Task: estimate the ML-r2SCAN meta-GGA result for Rh₃Ga₃LiFr₂F₁₅ (#166).
Answer: electron effective mass 5.0 m_e

Q: What does ML-r2SCAN meta-GGA give for LiGa6Si (Cmce)?
A: The electron effective mass is 0.236 m_e.

Task: estimate the ML-r2SCAN meta-GGA result for Tm₄Cs₁₀Se₃S₂₂ (#4).
Answer: electron effective mass 1.84 m_e

Q: What does ML-r2SCAN meta-GGA give for Si5Se6S4 (I-4)?
A: The electron effective mass is 1.11 m_e.

Q: What does ML-r2SCAN meta-GGA give for CrZnAlNbO₈ (#2)?
A: The electron effective mass is 6.8 m_e.

Q: What does ML-r2SCAN+rVV10 give for PaRb₃Ge₂Te₆ (#12)?
A: The electron effective mass is 20.5 m_e.

Q: What does ML-HSE06 with spin-orbit coupling where it matters, over all directions give for BiOI (P3m1)?
A: The electron effective mass is 0.34 m_e.

Task: estimate the ML-r2SCAN meta-GGA result for NbPbO₂N (#26).
Answer: electron effective mass 0.73 m_e